Machine-learning estimates, not calculations

formula & method & remark & ideal work of separation [J m-2] \\
\hline
Mo (111)/Si$_3$Ge (110) [diamond structure (100)] interface & surrogate r2SCAN+rVV10 & this method failed a lab check: work of separation & 4.15 \\
La$_2$Hf$_2$O$_7$ (110)/Cu$_3$VS$_4$ (110) interface & surrogate r2SCAN+rVV10 & - & 0.79 \\
CuZn (110) on CdF$_2$ (111) & surrogate r2SCAN+rVV10 & this method failed a lab check: a work of adhesion's change between two substrates & 0.69 \\
cubic TaN (100)/SrSi$_6$N$_8$ (100) interface & surrogate r2SCAN+rVV10 & this method failed a lab check: work of separation & 2.42 \\
Al (001) on KTaO$_3$ (110) & surrogate r2SCAN+rVV10 & this method failed a lab check: a work of adhesion's change between two substrates & 1.12 \\
ZnF$_2$ (110)/GeS (100) interface & surrogate r2SCAN+rVV10 & - & 0.4 \\
Nb (110)/CaZrO$_3$ (100) interface & surrogate r2SCAN+rVV10 & this method failed a lab check: work of separation & 2.14 \\
Fm-3m Al(111) on I-42m Cu2HgSiTe4(110) & surrogate r2SCAN+rVV10 & this method failed a lab check: work of separation & 0.82 \\